Estimated by a model fitted to DFT

crystal; functional; remark; work of separation [J m⁻²]
LuIr2(110) (Fd-3m) with a TiSi2(021) (Cmcm) overlayer; estimated r2SCAN+rVV10; -; 4.55
P63/mmc Zr(0001) on I-42d CuGaSe2(101); estimated r2SCAN+rVV10; this method failed a lab check: work of separation; 2.53
PdS(100) (P42/m) with a Hf2Si(001) (I4/mcm) overlayer; estimated r2SCAN+rVV10; this method failed a lab check: work of separation; 4.47
Ta2N(10-10) (P-31m) with a Cs(110) (Im-3m) overlayer; estimated r2SCAN+rVV10; -; 0.88
P63/mmc Hf3Al3C5(0001) on I4/mmm In(101); estimated r2SCAN+rVV10; -; 2.02
interface between Ca(111) and MnP-type NiGe(011); estimated r2SCAN+rVV10; this method has passed no lab check, and failed one on pairs that react; 2.41
MgAl2C2(10-11) (P-3m1) with an AgAlSe2(110) (I-42d) overlayer; estimated r2SCAN+rVV10; -; 0.67
KF(100) (Fm-3m) with an AuZn(111) (Pm-3m) overlayer; estimated r2SCAN+rVV10; this method failed a lab check: work of separation; 0.52
CaH2(011) (Pnma) with a Rh(111) (Fm-3m) overlayer; estimated r2SCAN+rVV10; this method failed a lab check: work of separation; 2.4
Tc(10-10) (P63/mmc) with a ScB12(111) (Fm-3m) overlayer; estimated r2SCAN+rVV10; -; 5.86
Au2O3(010) (Fdd2) with a Cu(100) (Fm-3m) overlayer; estimated r2SCAN+rVV10; this method failed a lab check: work of separation; 3.05
Pm-3m Sr3SnO(100) on P-1 HfZrO4(101) [baddeleyite (-101)]; estimated r2SCAN+rVV10; this method failed a lab check: work of separation; 1.37
Sr3SiO(010) (Pnma) with a Na(110) (Im-3m) overlayer; estimated r2SCAN+rVV10; this method failed a lab check: work of separation; 0.61
LaCd(111) (Pm-3m) with a Nd(0001) (P63/mmc) overlayer; estimated r2SCAN+rVV10; -; 1.74
LaYO3(100) (Pnma) with a Pb3O4(100) (Pbam) overlayer; estimated r2SCAN+rVV10; -; 1.11
Cmcm TiSi2(001) on P2/c InTaO4(11-1); estimated r2SCAN+rVV10; this method failed a lab check: work of separation; 1.4
Pm-3m ZrRu(100) on Cmcm ScGe2(010); estimated r2SCAN+rVV10; -; 4.23
interface between Os(0001) and W5Si3-type Mo5Si3(101); estimated r2SCAN+rVV10; this method has passed no lab check, and failed one on pairs that react; 5.31
P21/m HfSe3(001) on P42/mnm MgH2(100); estimated r2SCAN+rVV10; -; 0.18
ZrIr3(110) (Pm-3m) with a NbAs2(001) (C2/m) overlayer; estimated r2SCAN+rVV10; -; 4.36
FeNi3(111) (Pm-3m) with a TiC(100) (Fm-3m) overlayer; estimated r2SCAN+rVV10; -; 3.38
BaWO4(112) (I41/a) with a Gd2BiO2(001) (I4/mmm) overlayer; estimated r2SCAN+rVV10; this method failed a lab check: work of separation; 1.79
ZrO2(101) (P42/nmc) with a CaCd2P2(0001) (P-3m1) overlayer; estimated r2SCAN+rVV10; -; 0.69
Ag2SiO3(001) (P212121) with an YbSi2(11-21) (P6/mmm) overlayer; estimated r2SCAN+rVV10; this method failed a lab check: work of separation; 2.55
CuS2(100) (Pa-3) with a HgIn(10-14) (R-3m) overlayer; estimated r2SCAN+rVV10; -; 0.82
Fm-3m YSe(100) on I4/mcm Ta2Si(101); estimated r2SCAN+rVV10; -; 2.04
NaH(100) (Fm-3m) with a ThNi2(0001) (P6/mmm) overlayer; estimated r2SCAN+rVV10; this method failed a lab check: work of separation; 1.22
Pm-3m LiTl(100) on Pm-3n V3Ge(111); estimated r2SCAN+rVV10; -; 2.3
Re(10-10) (P63/mmc) with a Pd7Se2(001) (P21/c) overlayer; estimated r2SCAN+rVV10; -; 3.55
Cmcm Pd3S(110) on Pnma BiCuS2(001); estimated r2SCAN+rVV10; this method failed a lab check: work of separation; 1.3
YSi2(10-10) (P6/mmm) with a ScPt3(111) (Pm-3m) overlayer; estimated r2SCAN+rVV10; -; 3.15
NaN3(01-12) (R-3m) with an YTaO4(001) (P2/c) overlayer; estimated r2SCAN+rVV10; -; 0.8